Machine-learning estimates, not calculations

{"compound": "orthorhombic ZrSi(010) on a trigonal La₂O₃(0001) substrate", "method": "estimated r2SCAN+rVV10", "remark": "this method failed a lab check: work of separation", "ideal work of separation (W_sep) [J m⁻²]": 1.2}
{"compound": "orthorhombic BaBr₂(100) on a B1 NaH(100) substrate", "method": "estimated r2SCAN+rVV10", "ideal work of separation (W_sep) [J m⁻²]": 0.2}